Estimates, from a fitted model

For each compound: ML-estimated incompressibility [GPa]; ML-estimated formation enthalpy [eV/atom]; ML-estimated Young's modulus [GPa]; ML-estimated Debye temperature [K]; ML-estimated highest Γ-point phonon frequency [THz]
K4LiNO6 [Pbca] is 29.3, -1.38, 31.5, 294, 36.0
Dy₃BTeO₉ is 156, -3.03, 172, 428, 34.0
Ba₀.₈₈Sr₁.₁₂SnO₄ is 122, -2.76, 156, 419, 20.7
FeBr₃O₉ is 33.0, -0.25, 44.8, 266, 26.7
LaIrO₄ [No. 14] is 148, -2.13, 143, 369, 20.3
GdNi₃B is 146, -0.46, 175, 353, 15.7
Ag₀.₆Ge₀.₄ [No. 194] is 85, 0.07, 73, 221, 6.08
As₃Ge₇ is 49.2, -0.01, 87, 295, 7.97
Ta₀.₉₄Ho₀.₀₆C₀.₉₆₄ is 326, -0.73, 483, 575, 19.8
Nb₆W₂Br₁₉ is 23.9, -0.99, 36.1, 164, 9.95
SmZn₄ is 75, -0.37, 108, 307, 6.79
RuSb3 is 103, -0.23, 144, 269, 7.27
Ru₃Pt₂ is 293, 0.00, 389, 413, 6.98
Bi2.64Dy1.5ReO34.36 is 19.7, -0.58, 28.3, 205, 38.4
YNi₃Cu is 132, -0.35, 164, 357, 8.76
Sr0.06Ba0.94 is 9.6, -0.03, 13.5, 111, 2.91
Ga₂Fe₃Ge₃O₁₂ is 172, -1.92, 188, 540, 24.9
Ca0.962Al0.098Si0.846Ge0.094O2.989 is 106, -3.33, 129, 585, 32.3
ZrTa₂ is 143, -0.05, 91, 182, 6.35
FeP₂O₄ is 56, -1.93, 75, 415, 33.4
NiVPb [No. 216] is 114, 0.01, 121, 257, 7.04
TbGdO3 [Pnma] is 147, -3.82, 186, 405, 18.2
Fe₃NW₃ is 307, -0.11, 335, 387, 18.1
V0.19Cd0.81 is 67, 0.07, 81, 205, 5.97